These calculated values have been blurred a little, so none is exact

| Formula | Space group | System | Functional | Remark | Result |
|---|---|---|---|---|---|
| CaF2 | Fm-3m | Y substituting for Ca next to the V_F defect | approximate HSE06 | - | thermodynamic +2/+1 level above the valence band 7.5 eV |
| monoclinic HfO2 | - | calcium on the hafnium site next to tungsten in place of one hafnium atom | approximate HSE06 | - | -2/-3 level relative to the VBM 6.2 eV |
| 4H-SiC | - | Ge on the Si site paired with S on the C site | approximate HSE06 | - | thermodynamic charge transition level (+2/+1) from the valence band 2.56 eV |
| α-quartz SiO2 | - | complex of C at an O site and S substituting for O | approximate HSE06 | the host may rearrange around C_O–S_O(+2) | ε(+2/+1) referenced to the valence band edge 1.95 eV |